amorphous Sb94Sn6 oxide; ML-r2SCAN meta-GGA (remark: a learned potential made the glass); static dielectric constant 15.2
amorphous Zr57Hf23Si20 oxide; ML-r2SCAN meta-GGA (remark: a learned potential made the glass); static dielectric constant 17.6
non-crystalline (ZrO2)0.84(Ta2O5)0.064(SiO2)0.096; ML-r2SCAN meta-GGA (remark: a learned potential made the glass); static dielectric constant 21.2
non-crystalline Si0.51B0.49O1.009N0.497; ML-r2SCAN meta-GGA (remark: a learned potential made the glass); static dielectric constant 4.50
non-crystalline (SnO2)0.86(HfO2)0.14; ML-r2SCAN meta-GGA (remark: a learned potential made the glass); static dielectric constant 15.2
amorphous Cu70B30 oxide; ML-r2SCAN meta-GGA (remark: a learned potential made the glass); static dielectric constant 10.1
non-crystalline 40HfO2·31BaO·29TiO2; ML-r2SCAN meta-GGA (remark: a learned potential made the glass); static dielectric constant 16.8
amorphous Zr44Al36Si16Mg4 oxynitride with 21% N; ML-r2SCAN meta-GGA (remark: a learned potential made the glass); static dielectric constant 15.5
non-crystalline (La2O3)0.61(Bi2O3)0.39; ML-r2SCAN meta-GGA (remark: a learned potential made the glass); static dielectric constant 23.1
amorphous Ge47Zn38Co15 oxide; ML-r2SCAN meta-GGA (remark: a learned potential made the glass); static dielectric constant 10.3
amorphous Ti83Al17 oxynitride with 50% N; ML-r2SCAN meta-GGA (remark: a learned potential made the glass); static dielectric constant 31.1
non-crystalline Ge32Sb3Se65; ML-r2SCAN meta-GGA (remark: a learned potential made the glass); static dielectric constant 9.5
amorphous Ta75Zn25 oxide; ML-r2SCAN meta-GGA (remark: a learned potential made the glass); static dielectric constant 18.2
non-crystalline (In2O3)0.626(WO3)0.276(ZnO)0.098; ML-r2SCAN meta-GGA (remark: a learned potential made the glass); static dielectric constant 17.2
non-crystalline In33Sb67; ML-r2SCAN meta-GGA (remark: a learned potential made the glass); static dielectric constant 32.9
amorphous Ti73Hf19Si8 oxide; ML-r2SCAN meta-GGA (remark: a learned potential made the glass); static dielectric constant 24.1